Estimates for ideal, clean interfaces

ML-estimated r2SCAN+rVV10 run on Ni3N(0001) [P6322]/BaF2(111) [Fm-3m] stack (remark: this method failed a lab check: work of separation) finished: work per unit area to separate the interface into two free surfaces = 0.75 J/m^2
ML-estimated r2SCAN+rVV10 run on Pnma SrNbO3(010) on P-6m2 WN(10-12) finished: work per unit area to separate the interface into two free surfaces = 3.6 J/m^2